Neural-network predictions for possibly hypothetical materials:

With an ML model of the study of a defect (r²SCAN, against HSE06's band edges, with one trapped carrier's self-interaction removed), we obtain for a N interstitial defect in polar orthorhombic zirconia (remark: further charges may be stable) an E_f(defect) at EF = (EV + EC)/2 for the most favorable chemical potentials of 5.46 eV.

Calculations on a S atom occupying a Cl lattice site in monoclinic Cd2AsCl2 [P21/c, monoclinic] (in the growth limit that most favours this defect) with ML-r²SCAN+rVV10 with HSE06 band edges (remark: further charges may be stable) yield a defect formation energy at mid-gap of 0.01 eV.

Calculations on an Y atom occupying a Ba lattice site in monoclinic BaMo3O10 (barium trimolybdate) [P21/c, monoclinic] (in the growth limit that most favours this defect) with ML-r²SCAN with HSE06 band edges (remark: further charges may be stable) yield a defect formation energy at mid-gap of 0.43 eV.

Calculations on Ge on As's site in Al7As5Se3 [Pmc21] with an ML model of the study of a defect (r²SCAN+rVV10, against HSE06's band edges, with one trapped carrier's self-interaction removed) (remark: further charges may be stable) yield an E_f(defect) at EF = (EV + EC)/2 for the most favorable chemical potentials of 0.58 eV.

Calculations on an O atom occupying a S lattice site in rhombohedral AlGaZn3S6 [R3, rhombohedral] (in the growth limit that most favours this defect) with ML-r²SCAN with HSE06 band edges (remark: further charges may be stable) yield a defect formation energy at mid-gap of 1.30 eV.

Calculations on Na on Te's site in NaCuTe [I41md] (in the growth that favours it most) with ML-r²SCAN with HSE06 band edges (remark: further charges may be stable) yield a defect formation energy at mid-gap of 2.58 eV.

With ML-r²SCAN with HSE06 band edges, we obtain for a Li atom occupying a Pb lattice site in monoclinic PdPbF5 [C2/c, monoclinic] (in the growth limit that most favours this defect) (remark: further charges may be stable) a defect formation energy at mid-gap of 0.77 eV.

Calculations on a Pt atom occupying an In lattice site in rhombohedral In4CdAs4S [R3m, rhombohedral] (in the growth limit that most favours this defect) with ML-r²SCAN+rVV10 with HSE06 band edges (remark: further charges may be stable) yield a defect formation energy at mid-gap of 2.65 eV.

Calculations on an O atom occupying a Sb lattice site in orthorhombic CdGeSbP [I212121, orthorhombic] (in the growth limit that most favours this defect) with ML-r²SCAN with HSE06 band edges (remark: further charges may be stable) yield a defect formation energy at mid-gap of 2.04 eV.

With an ML model of the study of a defect (r²SCAN+rVV10, against HSE06's band edges), we obtain for an As interstitial defect in orthorhombic PtSiSb [Pbca, orthorhombic] (remark: further charges may be stable) an E_f(defect) at EF = (EV + EC)/2 for the most favorable chemical potentials of 3.68 eV.

Calculations on a C atom occupying an O lattice site in orthorhombic GeO2 (germanium dioxide) [Pbam, orthorhombic] (in the growth limit that most favours this defect) with ML-r²SCAN+rVV10 with HSE06 band edges (remark: further charges may be stable) yield a defect formation energy at mid-gap of 4.25 eV.

Calculations on N on S's site in Zn2SeS [P-4m2] (in the growth that favours it most) with ML-r²SCAN with HSE06 band edges (remark: further charges may be stable) yield a defect formation energy at mid-gap of 1.60 eV.

With ML-r²SCAN with HSE06 band edges, we obtain for C on O's site in CaTe2O5 [P21/c] (in the growth that favours it most) (remark: further charges may be stable) a defect formation energy at mid-gap of 4.98 eV.

Calculations on a H interstitial defect in rhombohedral In7AsP6 [R3, rhombohedral] with an ML model of the study of a defect (r²SCAN+rVV10, against HSE06's band edges) (remark: further charges may be stable) yield an E_f(defect) at EF = (EV + EC)/2 for the most favorable chemical potentials of 1.48 eV.

Calculations on a P atom occupying a Si lattice site in monoclinic Ca4SiTe2 [Cc, monoclinic] (in the growth limit that most favours this defect) with ML-r²SCAN+rVV10 with HSE06 band edges (remark: further charges may be stable) yield a defect formation energy at mid-gap of 0.27 eV.

Calculations on C on N's site in YWN3 [C2/c] (in the growth that favours it most) with ML-r²SCAN with HSE06 band edges (remark: further charges may be stable) yield a defect formation energy at mid-gap of 2.12 eV.

Calculations on interstitial Se in Ag3TaTe3Se [Pmn21] (in the growth that favours it most) with ML-r²SCAN+rVV10 with HSE06 band edges (remark: further charges may be stable) yield a defect formation energy at mid-gap of 1.19 eV.

With an ML model of the study of a defect (r²SCAN, against HSE06's band edges), we obtain for a H interstitial defect in tetragonal Sn2HfO6 [P4/nnc, tetragonal] (remark: further charges may be stable) an E_f(defect) at EF = (EV + EC)/2 for the most favorable chemical potentials of -0.18 eV.

With an ML model of the study of a defect (r²SCAN, against HSE06's band edges), we obtain for a H interstitial defect in rhombohedral Bi2Ag3K3 [R-3m, rhombohedral] (remark: further charges may be stable) an E_f(defect) at EF = (EV + EC)/2 for the most favorable chemical potentials of 1.50 eV.

Calculations on an Al atom occupying a Hf lattice site in trigonal Hf2CN4 [P-3m1, trigonal] with an ML model of the study of a defect (r²SCAN, against HSE06's band edges) (remark: further charges may be stable) yield an E_f(defect) at EF = (EV + EC)/2 for the most favorable chemical potentials of 1.28 eV.

Calculations on a vacant S site in monoclinic NpSrK2S4 [P2/m, monoclinic] (in the growth limit that most favours this defect) with ML-r²SCAN+rVV10 with HSE06 band edges (remark: further charges may be stable) yield a defect formation energy at mid-gap of 0.79 eV.

With ML-r²SCAN+rVV10 with HSE06 band edges, we obtain for a Se antisite on the S site in monoclinic Al2Ag2SSe3 [C2, monoclinic] (in the growth limit that most favours this defect) (remark: further charges may be stable) a defect formation energy at mid-gap of -0.03 eV.

With an ML model of the study of a defect (r²SCAN+rVV10, against HSE06's band edges), we obtain for a Mn interstitial defect in triclinic Pb2Se5 [P1, triclinic] (remark: further charges may be stable) an E_f(defect) at EF = (EV + EC)/2 for the most favorable chemical potentials of 0.84 eV.

With ML-r²SCAN with HSE06 band edges, we obtain for a Ta antisite on the Lu site in orthorhombic TaLu3O7 [C2221, orthorhombic] (in the growth limit that most favours this defect) (remark: further charges may be stable) a defect formation energy at mid-gap of -1.52 eV.